Machine-learning estimates, not calculations

- tetragonal Ba4As2O(001) grown on hexagonal AlN(10-10): ML-estimated r2SCAN+rVV10 work of separation 1.6 J m-2
- P4132 Ta3Al2C(110) on P63/m Nb3Se4(10-10): ML-estimated r2SCAN+rVV10 work of separation 2.34 J m-2
- Fm-3m Cs2ZrCl6(110) on R-3c Ba3W2O9(01-12): ML-estimated r2SCAN+rVV10 work of separation 0.25 J m-2
- B1 ErAs(100) grown on Cu3Au-type HfIr3(111): ML-estimated r2SCAN+rVV10 work of separation 2.8 J m-2
- tetragonal FeNi(001) grown on fluorite-type PtIn2(111): ML-estimated r2SCAN+rVV10 work of separation 2.48 J m-2
- cubic RbCl(100) grown on cubic Ag2O(110): ML-estimated r2SCAN+rVV10 work of separation 0.58 J m-2
- monoclinic Ni3Sn4(001) grown on orthorhombic FeB(210): ML-estimated r2SCAN+rVV10 work of separation 2.52 J m-2
- cubic BaSnO3(100) grown on orthorhombic Sr3As4(110): ML-estimated r2SCAN+rVV10 work of separation 1.59 J m-2
- tetragonal BaHfN2(001) grown on rhombohedral NaInSe2(10-14): ML-estimated r2SCAN+rVV10 work of separation 0.76 J m-2
- cubic MgAg(110) grown on cubic Nb3Al2C(110): ML-estimated r2SCAN+rVV10 work of separation 2.32 J m-2
- rhombohedral NaHoS2(10-14) grown on high-temperature BaGeO3(001): ML-estimated r2SCAN+rVV10 work of separation 0.64 J m-2
- palmierite-type Ba3P2O8(0001) grown on trigonal MgBr2(0001): ML-estimated r2SCAN+rVV10 work of separation 0.22 J m-2
- CuAu-type NbIr(100) grown on orthorhombic ZrTe5(021): ML-estimated r2SCAN+rVV10 work of separation 2.61 J m-2
- P42/mnm CrO2(110) on Im-3m V(100): ML-estimated r2SCAN+rVV10 work of separation 5.24 J m-2
- Li(110)/zinc blende-type BN(110): ML-estimated r2SCAN+rVV10 (remark: this method failed its lab check) work of separation 1.46 J m-2
- tetragonal Sr2Nb5O9(001) grown on TaN(10-10) (P-62m): ML-estimated r2SCAN+rVV10 work of separation 2.47 J m-2
- cubic HfN(100) grown on Cu3Au-type VIr3(110): ML-estimated r2SCAN+rVV10 work of separation 3.67 J m-2
- Al3Sc(111)/TiC(001): ML-estimated r2SCAN+rVV10 (remark: this method has passed no lab check, and failed one on pairs that react) work of separation 2.26 J m-2
- Pm-3m Pd3Sn(110) on Cmcm KCuO2(110): ML-estimated r2SCAN+rVV10 (remark: this method failed a lab check: work of separation) work of separation 1.16 J m-2
- I4/mmm NbGa3(001) on I4/mmm Sr3Ti2O7(001): ML-estimated r2SCAN+rVV10 (remark: this method failed a lab check: work of separation) work of separation 1.72 J m-2
- rhombohedral Ni3C(01-12) grown on rhombohedral MgCO3(10-14): ML-estimated r2SCAN+rVV10 (remark: this method failed a lab check: work of separation) work of separation 0.84 J m-2
- cubic ZnGa2O4(110) grown on orthorhombic BaMgF4(010): ML-estimated r2SCAN+rVV10 work of separation 0.82 J m-2
- Fm-3m GdSb(100) on P212121 As2O5(100): ML-estimated r2SCAN+rVV10 (remark: this method failed a lab check: work of separation) work of separation 2.78 J m-2
- hexagonal Nb5N6(0001) grown on zinc-blende BN(111)A: ML-estimated r2SCAN+rVV10 (remark: this method failed a lab check: work of separation) work of separation 3.69 J m-2